cubic WNiCa$_{2}$O$_{6}$ (space group Fm$\bar{3}$m); ML-PBEsol+U; ionic permittivity: 25.1
orthorhombic ZnTbRbTe$_{3}$ (space group Cmcm); ML-r2SCAN and r2SCAN+rVV10; ionic permittivity: 5.6
monoclinic YO$_{2}$H$_{2}$Cl (space group P2$_{1}$/m); ML-r2SCAN and r2SCAN+rVV10; ionic permittivity: 5.8
monoclinic WSbOF$_{9}$ (space group P2$_{1}$/c); ML-r2SCAN and r2SCAN+rVV10; ionic permittivity: 2.46
trigonal IrMnSrO$_{6}$ (space group P$\bar{3}$); ML-r2SCAN+U and PBEsol+U; ionic permittivity: 9.1
rhombohedral MgGeB$_{2}$O$_{6}$ (space group R$\bar{3}$); ML-r²SCAN; ionic permittivity: 5.1
orthorhombic Ti$_{3}$Sr$_{5}$O$_{13}$ (space group Imma); ML-r2SCAN and HSE06; ionic permittivity: 27.9
hexagonal TcRaO$_{3}$ (space group P6$_{3}$/mmc); ML-r2SCAN and HSE06; ionic permittivity: 15.0
Li2In2SiS6 (space group Cc); ML-r²SCAN; ionic permittivity: 4.07
monoclinic SrO$_{4}$ (space group P2$_{1}$/c); ML-r2SCAN and HSE06; ionic permittivity: 5.0
orthorhombic SnRb$_{5}$P$_{3}$ (space group Pnma); ML-r2SCAN and r2SCAN+rVV10; ionic permittivity: 5.5
orthorhombic PtCdCuO$_{4}$ (space group Imma); ML-r2SCAN and HSE06; ionic permittivity: 4.12
cubic HgCd$_{3}$Te$_{4}$ (space group P$\bar{4}$3m); ML-r2SCAN and r2SCAN+rVV10; ionic permittivity: 4.24
Cs4ReSnBr12 (space group P21/c); ML-r2SCAN+rVV10 and HSE06; ionic permittivity: 2.92
triclinic ScSi$_{4}$RhSeO$_{11}$ (space group P$\bar{1}$); ML-r²SCAN; ionic permittivity: 3.93
orthorhombic ZrBe$_{2}$Cl$_{8}$ (space group I222); ML-r2SCAN and HSE06; ionic permittivity: 1.94
trigonal Mg$_{3}$Se$_{2}$S (space group P$\bar{3}$m1); ML-r2SCAN and r2SCAN+rVV10; ionic permittivity: 9.9
orthorhombic InYSe$_{3}$ (space group Ama2); ML-r2SCAN and r2SCAN+rVV10; ionic permittivity: 5.0
orthorhombic Sn$_{2}$Ba$_{5}$P$_{6}$ (space group Pbam); ML-r2SCAN and r2SCAN+rVV10; ionic permittivity: 8.2
tetragonal MgGeTe$_{2}$ (space group P$\bar{4}$m2); ML-r2SCAN+rVV10 and PBEsol+U; ionic permittivity: 20.6
C2H6KN4O4V (space group Fdd2); ML-r2SCAN and r2SCAN+rVV10; ionic permittivity: 2.33
Ni2FeAl3O8 (space group P21); ML-r2SCAN+U and HSE06; ionic permittivity: 7.0
triclinic VSmO$_{3}$ (space group P$\bar{1}$); ML-r2SCAN+U and HSE06; ionic permittivity: 13.7
monoclinic Cd$_{4}$Ca$_{2}$P$_{3}$N$_{9}$ (space group C2/m); ML-r²SCAN; ionic permittivity: 10.8
monoclinic Ag$_{2}$BaSbO$_{2}$Te$_{2}$ (space group C2); ML-r2SCAN and r2SCAN+rVV10; ionic permittivity: 12.3
cubic Cr$_{4}$AlCuSe$_{8}$ (space group F$\bar{4}$3m); ML-r2SCAN and HSE06; ionic permittivity: 1.98
monoclinic Ba$_{5}$B$_{4}$O$_{10}$F$_{2}$ (space group C2/c); ML-r²SCAN; ionic permittivity: 8.5
triclinic V$_{2}$WO$_{8}$ (space group P$\bar{1}$); ML-PBEsol+U; ionic permittivity: 30.8
trigonal Ca$_{2}$BaAs$_{2}$ (space group P$\bar{3}$m1); ML-r²SCAN; ionic permittivity: 7.0
Sr5(AlO3)3I (space group C2221); ML-r²SCAN; ionic permittivity: 10.0
RbRa(N3)3 (space group C2/c); ML-r²SCAN; ionic permittivity: 4.25
cubic NbNaF$_{6}$ (space group Fm$\bar{3}$m); ML-r2SCAN and HSE06; ionic permittivity: 2.48